Surrogate-model predictions

With ML-predicted HSE06, we obtain for the nearest-neighbour pair of an interstitial Na atom and As at a site normally held by O in monoclinic Ga2O3 a binding energy (positive if they attract) (As_O(-1) + Na_i(+1) → As_O–Na_i(0)) of 0.59 eV.

With ML-estimated HSE06, we obtain for the Li_Ga-Ti_Ga complex in wurtzite GaN in P63mc a charge-conserving binding energy for Li_Ga(-2) + Ti_Ga(+1) → Li_Ga–Ti_Ga(-1) of 1.26 eV.

Calculations on P on Si's site next to interstitial Fe in c-Si with surrogate HSE06 yield a binding energy for E_F pinned at the conduction band's bottom of 0.01 eV.

Calculations on the first-neighbour pair formed by K on the Ga sublattice and a single Mn atom replacing Ga in zinc-blende GaAs with ML-predicted HSE06 yield an association energy for K_Ga(-1) + Mn_Ga(-1) → K_Ga–Mn_Ga(-2) of 0.2 eV.